Gd4HfPSe2S2 (R3m) | ML-r²SCAN+rVV10 | square root of the mean-square Fermi velocity: 4.56 ×10⁵ m/s
SrLaPd2In2 (P63/mmc) | ML-r2SCAN meta-GGA | square root of the mean-square Fermi velocity: 5.12 ×10⁵ m/s
YMg2Ba4Ga (R-3m) | ML-r2SCAN meta-GGA | square root of the mean-square Fermi velocity: 2.76 ×10⁵ m/s
PdSn3Bi (Pnma) | ML-r²SCAN+rVV10 | square root of the mean-square Fermi velocity: 6.74 ×10⁵ m/s
Sr4Rh3Pd (I4/mmm) | ML-r2SCAN meta-GGA | square root of the mean-square Fermi velocity: 5.43 ×10⁵ m/s
Cr2RhIr (Cmmm) | ML-r2SCAN meta-GGA | square root of the mean-square Fermi velocity: 3.83 ×10⁵ m/s
Pt2AlNi6 (C222) | ML-r2SCAN meta-GGA | square root of the mean-square Fermi velocity: 3.25 ×10⁵ m/s
Ag12CuZn3 (P4/mmm) | ML-r2SCAN meta-GGA | square root of the mean-square Fermi velocity: 12.2 ×10⁵ m/s